These calculated values have been blurred a little, so none is exact.

Turning to the Si0.75Ge0.25/Si(001) interface containing Cu interstitials (2D concentration of 0.84×10¹⁴ atoms per cm²) (remark: the alloy is an ordered stand-in), the approximate DFT-r2SCAN interface segregation energy with respect to a bulk-like site in Si0.75Ge0.25 amounts to -0.1 eV.
The short answer is that the approximate DFT-r2SCAN interface segregation energy with respect to a bulk-like site in In0.5Ga0.5As for Be replacing Ga or In at the interface of In0.5Ga0.5As grown on InP(001) (2D concentration of 0.72×10¹⁴ atoms per cm²) is 0.0 eV.
The short answer is that the approximate DFT-HSE06 interface segregation energy with respect to a bulk-like site in InP for Fe in place of Ga or In at the interface of In0.5Ga0.5As on InP(001) (1.43×10¹⁴ per cm²) is -0.02 eV.
In approximate DFT-HSE06, the interface segregation energy with respect to a bulk-like site in Si0.75Ge0.25 associated with Si0.75Ge0.25 on (001) Si with S substitution for either Ge or Si at the interface (2D concentration of 1.69×10¹⁴ atoms per cm²) (remark: the alloy is an ordered stand-in) is 0.0 eV.
The approximate DFT-r2SCAN functional places the interface segregation energy with respect to a bulk-like site in InP for Ge replacing Al or In at the interface of In0.5Al0.5As grown on InP(001) (2D concentration of 0.72×10¹⁴ atoms per cm²) at -0.03 eV.
The approximate DFT-r2SCAN result for the ΔE_seg (bulk Ge → interface) of the GaAs/Ge(001) interface containing Cu interstitials (2D concentration of 1.55×10¹⁴ atoms per cm²) (remark: another sort of site lies lower) is about -0.1 eV.
Question: For Ge in place of Al or Ga at the interface of Al0.25Ga0.75As on GaAs(001) (1.56×10¹⁴ per cm²), what is the interface segregation energy with respect to a bulk-like site in GaAs in approximate DFT-r2SCAN? Answer: 0.0 eV.
With approximate DFT-r2SCAN, the interface segregation energy with respect to a bulk-like site in GaAs for In replacing Al or Ga at the interface of Al0.5Ga0.5As grown on GaAs(001) (2D concentration of 1.56×10¹⁴ atoms per cm²) is -0.06 eV.
Density functional theory with approximate DFT-r2SCAN puts the interface segregation energy with respect to a bulk-like site in In0.25Ga0.75N for Se in place of N at the interface of In0.25Ga0.75N on GaN(0001) (2.85×10¹⁴ per cm²) at about -0.1 eV.
For the interface segregation energy with respect to a bulk-like site in AlN for F as an interstitial at the interface of AlN on GaN(0001) (2.85×10¹⁴ per cm²), the approximate DFT-r2SCAN value is -0.15 eV.
Next is Si0.5Ge0.5 on (001) Si with B substitution for either Ge or Si at the interface (2D concentration of 1.69×10¹⁴ atoms per cm²) (remark: the alloy is an ordered stand-in), where approximate DFT-r2SCAN puts the ΔE_seg (bulk Si → interface) at about -0.2 eV.
Within the approximate DFT-HSE06 approximation, the ΔE_seg (bulk Si → interface) for Cl_i at the Ge/Si(110) heterointerface (2D concentration of 1.59×10¹⁴ atoms per cm²) (remark: another sort of site lies lower) takes the value about -0.14 eV.
In the case of the In0.5Al0.5As/In0.5Ga0.5As(001) heterojunction with an interfacial F interstitial (2D concentration of 0.72×10¹⁴ atoms per cm²), the interface segregation energy with respect to a bulk-like site in In0.5Al0.5As from approximate DFT-r2SCAN is -0.1 eV.
Within approximate DFT-HSE06, the interface segregation energy with respect to a bulk-like site in GaAs for Fe in place of Al or Ga at the interface of Al0.25Ga0.75As on GaAs(001) (1.56×10¹⁴ per cm²) comes to about -0.1 eV.
Q: What is the approximate DFT-r2SCAN interface segregation energy with respect to a bulk-like site in GaN for the In0.25Ga0.75N/GaN(0001) heterojunction with an interfacial H interstitial (2D concentration of 0.95×10¹⁴ atoms per cm²)? A: -0.6 eV.
According to approximate DFT-HSE06, the ΔE_seg (bulk Ge → interface) for Te in place of Ge at the interface of GaAs on Ge(001) (1.55×10¹⁴ per cm²) equals about -0.2 eV.
